Machine-learning estimates, not calculations

cubic ZrRh3(110) on a bcc W(110) substrate / surrogate r2SCAN+rVV10 / work of separation per unit area 5.39 J m-2
rhombohedral Ni3Se2(11-20) on a B2 HoRh(100) substrate / surrogate r2SCAN+rVV10 / work of separation per unit area 3.42 J m-2
tetragonal CuAu(001) on a cubic TiW(100) [bcc (100)] substrate / surrogate r2SCAN+rVV10 / work of separation per unit area 4.18 J m-2
hexagonal TiB2(10-11) on a hexagonal Zr(10-10) substrate / surrogate r2SCAN+rVV10 / work of separation per unit area 4.26 J m-2
CsCl-type TbZn(111) on an antiperovskite Ti3InN(111) substrate / surrogate r2SCAN+rVV10 / work of separation per unit area 2.9 J m-2
cubic CsF(110) on a cubic CdS(110) substrate / surrogate r2SCAN+rVV10 / work of separation per unit area 0.76 J m-2
C15 LuIr2(111) on a trigonal IrGe4(0001) substrate / surrogate r2SCAN+rVV10 / work of separation per unit area 3.42 J m-2
orthorhombic BaPd(010) on an emplectite BiCuS2(001) substrate / surrogate r2SCAN+rVV10 (remark: this method failed a lab check: work of separation) / work of separation per unit area 1.33 J m-2
I4/mmm TiAl3(112) on Pmmn Cu3Ge(001) / surrogate r2SCAN+rVV10 / work of separation per unit area 2.79 J m-2
rhombohedral MgCN2(01-12) on an orthorhombic OsAs2(010) substrate / surrogate r2SCAN+rVV10 / work of separation per unit area 0.39 J m-2
Pm-3m HoHg(110) on Fm-3m TiC(100) / surrogate r2SCAN+rVV10 / work of separation per unit area 2.3 J m-2
rhombohedral RbLaSe2(10-14) on an orthorhombic Si2N2O(010) substrate / surrogate r2SCAN+rVV10 / work of separation per unit area 1.81 J m-2
hexagonal PdTe(10-10) on a TiSi2(001) [Cmcm] substrate / surrogate r2SCAN+rVV10 / work of separation per unit area 1.73 J m-2
monoclinic Pt3Si(110) on a hexagonal TaSi2(10-11) substrate / surrogate r2SCAN+rVV10 / work of separation per unit area 3.73 J m-2
orthorhombic ScGe(010) on a tetragonal CrO2(101) substrate / surrogate r2SCAN+rVV10 / work of separation per unit area 3.38 J m-2
rhombohedral Y2C(0001) on an orthorhombic InI(001) substrate / surrogate r2SCAN+rVV10 (remark: this method failed a lab check: work of separation) / work of separation per unit area 1.6 J m-2